## Rb₂Si₂S₅ (C2/c, no. 15)
ML-r2SCAN, of the electrons alone, at long wavelengths results
Δn: 0.069

## Tm3Ag3HgSe3S4 (P-3)
ML-hybrid DFT (HSE06) results
Δn: 0.047

## Ag₂CdSnTe₄ (P4̄, no. 81)
ML-r2SCAN and r2SCAN+rVV10 results
Δn: 0.025

## Lu2Mg2O5 (Pna21)
ML-hybrid DFT (HSE06) results
Δn: 0.027

## FeMnGeO4 (Pnma)
ML-r2SCAN+U and HSE06 results
Δn: 0.061

## Zn₈WTe₇O₃₂ (C2, no. 5)
ML-r2SCANh, of the electrons alone, at long wavelengths results
Δn: 0.082

## Y4N2Se2S (C2/m)
ML-hybrid DFT (HSE06) results
Δn: 0.082

## K3NaBr4 (Fm-3m)
ML-DFT (r2SCAN) results
Δn: 0.000

## PbZr₃₁O₆₄ (P4̄2m, no. 111)
ML-hybrid DFT (HSE06) results
Δn: 0.067

## NOF (Cc, no. 9)
ML-hybrid DFT (HSE06) results
Δn: 0.198

## Eu₂TiCu₂O₇ (P1̄, no. 2)
ML-hybrid DFT (HSE06) results
Δn: 0.192

## SrMnP₂ (P2₁/c, no. 14)
ML-r2SCAN+U and HSE06 results
Δn: 0.847

## SrCa5Te6 (C2/m)
ML-hybrid DFT (HSE06) results
Δn: 0.002

## Mg₈ZrTi₇O₂₄ (R3, no. 146)
ML-r2SCANh, of the electrons alone, at long wavelengths results
Δn: 0.076

## SrCuScTe₃ (Cmcm, no. 63)
ML-r2SCAN and r2SCAN+rVV10 results
Δn: 0.302

## Cs2IrOF5 (Cmcm)
ML-r2SCAN+rVV10 and HSE06 results
Δn: 0.084